Estimates, from a fitted model

# ML-estimated highest optical phonon frequency [wavenumbers]; ML-estimated elastic modulus [GPa]; ML-estimated bulk modulus [GPa]; ML-estimated formation enthalpy [eV per atom]; ML-estimated mean atomic volume [Å³ per atom]
Y4NiAg2O8 is 650 127 131 -2.8 14.1
germanium(II) oxide is 570 74 39.6 -1.4 15.0
LiAl(NH2)4 is 3400 44.8 26.7 -0.52 8.7
K3O12S2Y3 is 1100 87 74 -2.8 14.4
LiS2 is 520 54 34.6 -0.75 17.8
ZnSe0.85O0.15 (F-43m) is 370 79 72 -0.9 21
scandium dioxide is 850 235 197 -3.3 10.7
Mo2CCl8 (Pbca) is 930 21.4 14.2 -0.9 25
Cu1.17Fe0.04Pd0.712Au0.078 is 240 139 162 -0.12 13.1
Mg0.98Co0.02O is 450 303 165 -3.1 9.3
Y4O7 is 640 176 154 -3.8 14.4
TlDySe2 is 160 60 42.3 -1.5 29
RbAgC2O2 (R-3) is 1800 30.6 26.3 -0.8 17.7
Gd2CdGe2 is 220 115 77 -0.76 23
NaMn2Se4 is 250 34.7 35.1 -0.75 23
Na2PtF4 is 530 48.0 38.7 -2.3 13.7
NdEu3Cl12 is 290 40.2 35.8 -2.5 25
Nd3CN is 420 119 91 -0.9 21
AsCCl (Pmmn) is 1500 11.7 8.1 0.31 25
CaIr0.2Ru0.8O3 (Cmcm) is 700 173 175 -2.1 11.5
Sr2CaOsO6 is 770 134 138 -2.5 13.6
sodium ditelluride is 190 21.9 17.5 -0.8 32
LiSe0.8S0.2CN is 2200 19.5 15.9 -0.31 19.3
Al2Ti2O7 is 910 218 155 -3.3 11.2